{"formula": "Ag₂Hf(SeO₃)₂F₂", "sg": "Cmce, no. 64", "case": "Au_O defect", "xc": "ML-r2SCAN with HSE06 band edges", "remark": "further charges may be stable", "charge-state transition level (0/1-) referenced to the VBM [eV]": 2.07}
{"formula": "AgGaTeSe", "sg": "P1̄, no. 2", "case": "V_Se defect", "xc": "ML-r2SCAN+rVV10 with HSE06 band edges", "remark": "further charges may be stable", "charge-state transition level (0/1-) referenced to the VBM [eV]": 0.88}
{"formula": "GaAl7O12", "sg": "R-3", "case": "Mg on Al's site", "xc": "ML-r2SCAN with HSE06 band edges", "remark": "further charges may be stable", "charge-state transition level (0/1-) referenced to the VBM [eV]": 1.45}
{"formula": "MgGeN₂", "sg": "Pna2₁, no. 33", "case": "Li_Mg defect", "xc": "ML-r2SCAN with HSE06 band edges", "remark": "further charges may be stable", "charge-state transition level (0/1-) referenced to the VBM [eV]": 1.04}
{"formula": "GaAl2Sb3", "sg": "Cc", "case": "Mg on Al's site", "xc": "ML-HSE06", "remark": "further charges may be stable", "charge-state transition level (0/1-) referenced to the VBM [eV]": 0.01}
{"formula": "KCu4AsS4", "sg": "P21", "case": "N on S's site", "xc": "ML-DD-RSH-CAM", "remark": "further charges may be stable", "charge-state transition level (0/1-) referenced to the VBM [eV]": 0.65}
{"formula": "Sb₂O₅", "sg": "P2₁2₁2₁, no. 19", "case": "Mn_Sb defect", "xc": "ML-r2SCAN with HSE06 band edges", "remark": "further charges may be stable", "charge-state transition level (0/1-) referenced to the VBM [eV]": 2.29}
{"formula": "Na₇NbO₆", "sg": "R3, no. 146", "case": "V_Na defect", "xc": "ML-r2SCAN with HSE06 band edges", "remark": "further charges may be stable", "charge-state transition level (0/1-) referenced to the VBM [eV]": 1.45}
{"formula": "YGaO₃", "sg": "Pnma, no. 62", "case": "Mg_Y defect", "xc": "ML-HSE06", "remark": "further charges may be stable", "charge-state transition level (0/1-) referenced to the VBM [eV]": 0.72}
{"formula": "K₂PoBr₆", "sg": "P4/mnc, no. 128", "case": "V_Br defect", "xc": "ML-HSE06", "remark": "further charges may be stable", "charge-state transition level (0/1-) referenced to the VBM [eV]": 2.41}
{"formula": "Ge₅Te₄Se", "sg": "I4/mmm, no. 139", "case": "V_Te defect", "xc": "ML-HSE06", "remark": "further charges may be stable", "charge-state transition level (0/1-) referenced to the VBM [eV]": 0.00}
{"formula": "Cu₃NbTe₄", "sg": "P4̄3m, no. 215", "case": "Pt_Nb defect", "xc": "ML-HSE06", "remark": "further charges may be stable", "charge-state transition level (0/1-) referenced to the VBM [eV]": 0.69}
{"formula": "BaSr₂Be₆As₆", "sg": "P3̄1m, no. 162", "case": "V_Sr defect", "xc": "ML-r2SCAN with HSE06 band edges", "remark": "further charges may be stable", "charge-state transition level (0/1-) referenced to the VBM [eV]": 0.00}
{"formula": "GaIn3N4", "sg": "Pmn21", "case": "N vacancy", "xc": "ML-HSE06", "remark": "further charges may be stable", "charge-state transition level (0/1-) referenced to the VBM [eV]": 1.58}
{"formula": "NdPS", "sg": "Pnma, no. 62", "case": "Si_P defect", "xc": "ML-HSE06", "remark": "further charges may be stable; 4f levels left out", "charge-state transition level (0/1-) referenced to the VBM [eV]": 0.55}
{"formula": "CaCu₂O₂", "sg": "P3̄m1, no. 164", "case": "Cuᵢ defect", "xc": "ML-r2SCAN with HSE06 band edges", "remark": "further charges may be stable", "charge-state transition level (0/1-) referenced to the VBM [eV]": 2.19}
{"formula": "Ba₂Ca₃In₁₀Te₂₀", "sg": "Cm, no. 8", "case": "Mg_In defect", "xc": "ML-r2SCAN+rVV10 with HSE06 band edges", "remark": "further charges may be stable", "charge-state transition level (0/1-) referenced to the VBM [eV]": 0.16}
{"formula": "MgBe₃O₄", "sg": "Pc, no. 7", "case": "V_O defect", "xc": "ML-r2SCAN with HSE06 band edges", "remark": "further charges may be stable", "charge-state transition level (0/1-) referenced to the VBM [eV]": 6.87}
{"formula": "Sr₃AlAs₃", "sg": "Cmce, no. 64", "case": "As_Al defect", "xc": "ML-HSE06", "remark": "further charges may be stable", "charge-state transition level (0/1-) referenced to the VBM [eV]": 1.29}
{"formula": "Al₃B₄O₁₂Y", "sg": "No. 155", "case": "substitutional Cu on the B site", "xc": "ML-HSE06", "remark": "further charges may be stable", "charge-state transition level (0/1-) referenced to the VBM [eV]": 2.44}
{"formula": "Sc₂TeSe₂", "sg": "Immm, no. 71", "case": "Fe_Sc defect", "xc": "ML-r2SCAN+rVV10 with HSE06 band edges", "remark": "further charges may be stable", "charge-state transition level (0/1-) referenced to the VBM [eV]": 0.48}
{"formula": "HgS", "sg": "F4̄3m, no. 216", "case": "Fe_Hg defect", "xc": "ML-r2SCAN+rVV10 with HSE06 band edges", "remark": "further charges may be stable", "charge-state transition level (0/1-) referenced to the VBM [eV]": 0.84}
{"formula": "Li₂SrSiO₄", "sg": "P3₁21, no. 152", "case": "Sr_Si defect", "xc": "ML-r2SCAN with HSE06 band edges", "remark": "further charges may be stable", "charge-state transition level (0/1-) referenced to the VBM [eV]": 2.16}
{"formula": "Sr₃Ca₂₈AsS₇N₁₅", "sg": "I4₁/amd, no. 141", "case": "Nᵢ defect", "xc": "ML-HSE06", "remark": "further charges may be stable", "charge-state transition level (0/1-) referenced to the VBM [eV]": 1.37}
{"formula": "Mg₂BiVO₆", "sg": "Cmc2₁, no. 36", "case": "Mg_Bi defect", "xc": "ML-r2SCAN with HSE06 band edges", "remark": "further charges may be stable", "charge-state transition level (0/1-) referenced to the VBM [eV]": 1.21}
{"formula": "CH₁₀AlFN₂O₆P₂", "sg": "Cmcm, no. 63", "case": "Co_Al defect", "xc": "ML-HSE06", "remark": "further charges may be stable", "charge-state transition level (0/1-) referenced to the VBM [eV]": 2.35}
{"formula": "SnZrO₄", "sg": "P2₁, no. 4", "case": "Al_Zr defect", "xc": "ML-HSE06", "remark": "further charges may be stable", "charge-state transition level (0/1-) referenced to the VBM [eV]": 1.09}
{"formula": "Mg₃Nb₂Zn₆SnO₁₆", "sg": "P1̄, no. 2", "case": "Ni_Sn defect", "xc": "ML-r2SCAN with HSE06 band edges", "remark": "further charges may be stable", "charge-state transition level (0/1-) referenced to the VBM [eV]": 1.70}
{"formula": "GaP", "sg": "F4̄3m, no. 216", "case": "O_P defect", "xc": "ML-r2SCAN", "remark": "further charges may be stable", "charge-state transition level (0/1-) referenced to the VBM [eV]": 1.54}
{"formula": "NaPaSe₂S", "sg": "Cmcm, no. 63", "case": "N_Se defect", "xc": "ML-DD-RSH-CAM", "remark": "further charges may be stable", "charge-state transition level (0/1-) referenced to the VBM [eV]": 0.48}
{"formula": "B₃FeO₆", "sg": "P1̄, no. 2", "case": "V_B defect", "xc": "ML-HSE06", "remark": "further charges may be stable", "charge-state transition level (0/1-) referenced to the VBM [eV]": 1.89}